Output of a DFT surrogate for possibly hypothetical materials (not calculations):

cadmium metasilicate (CdSiO3) (R-3, no. 148), (01-12) surface plane, from the bulk band edges by ML-DFT-HSE06 => ionization energy 7.54 eV
crystalline AlSi on amorphous Al2O3 by ML-DFT-r2SCAN (remark: a learned potential made the glass; this method failed a lab check) => effective work function 3.73 eV
calcium chloride (CaCl2) (P-3m1, no. 164) by ML-r2SCAN+rVV10 (remark: without LO-TO splitting) => top optical phonon 275 cm-1
BaAg2GeS4 (I-42m, no. 121), barium-on-silver antisite defect by ML-r2SCAN with HSE06 band edges (remark: further charges may be stable) => transition level above valence band (+1/0) 1.58 eV
amorphous S0.66As0.28Se0.06 by ML-r2SCAN+D3 (remark: a learned potential made the glass) => formation energy 0.00 eV/atom
V6Zr2LaGeSb10 (P1, no. 1), (01-1) surface plane by ML-DFT-r2SCAN => surface energy 0.94 J/m2
Al2O3 (R-3c), Cr on Al's site by ML-r2SCAN with HSE06 band edges (remark: further charges may be stable) => transition level above valence band (+1/0) 1.88 eV
BiCo2Ti2Sb (Pm, no. 6), tin atom occupying a bismuth lattice site by ML-r2SCAN+rVV10 with HSE06 band edges (remark: further charges may be stable) => transition level above valence band (0/-1) 0.04 eV
Au3NaI4 (C2, no. 5) by ML-HSEsol => predicted band gap 2.87 eV
Au3PtLa2Ge4 (P3m1, no. 156), neutral platinum vacancy, Pt-rich conditions by ML-DFT-r2SCAN => defect formation energy 1.38 eV
Pu3UK4Se8 (R-3m, no. 166) by ML-DFT-HSE06 => predicted band gap 0.85 eV
amorphous Ta0.66Zr0.18Hf0.16O2.33 by ML-r2SCAN+rVV10 (remark: a learned potential made the glass) => formation energy -3.23 eV/atom